Estimated by a model fitted to DFT

{"compound": "cubic BN", "system": "Mn at a site normally held by B and Cl substituting for N on neighbouring sites", "method": "ML-estimated HSE06", "remark": "shallow levels aren't counted", "transition level for +1/0 relative to the VBM [eV]": 4.96}
{"compound": "θ-Al2O3", "system": "nearest-neighbor pair of F in place of one O atom and substitutional Cl on the O sublattice", "method": "estimated HSE06", "remark": "shallow levels aren't counted", "(+2/0) level measured from the valence band maximum [eV]": 5.24}
{"compound": "wurtzite AlN", "space_group": "P63mc", "system": "Si occupying one Al site paired with La substituting for Al at nearest-neighbour distance", "method": "ML-predicted HSE06", "remark": "shallow levels aren't counted", "ε(0/-1) referenced to the valence band edge [eV]": 5.34}
{"compound": "Si", "system": "F interstitial defect adjacent to a vanadium interstitial defect", "method": "surrogate hybrid DFT (HSE06)", "pair binding energy for Fᵢ⁻ + vanadiumᵢ⁺ → (Fᵢ–vanadiumᵢ)⁰ (isolated defects minus complex) [eV]": 1.31}
{"compound": "SiC", "space_group": "P63mc", "system": "Ru migration by the vacancy mechanism, 4H, on Si's site, paired with a vacancy of Si, charge 0", "method": "ML-estimated r2SCAN", "long-range migration barrier [eV]": 5.09}
{"compound": "monoclinic HfO2", "system": "Mg at a site normally held by Hf immediately neighbouring substitutional B on the Hf site", "method": "surrogate HSE06", "E_B (neutral) [eV]": 1.37}
{"compound": "wurtzite GaN", "system": "Be atom at an interstitial site paired with a Li interstitial", "method": "surrogate HSE06", "binding energy (positive if they attract) (between neutral defects) [eV]": -0.13}
{"compound": "MgO", "space_group": "Fm-3m", "system": "S-on-O substitution with one Na atom in place of a host Mg atom as its nearest neighbour", "method": "surrogate HSE06", "pair binding energy (Na_Mg(-1) + S_O(0) → Na_Mg–S_O(-1)) [eV]": 0.05}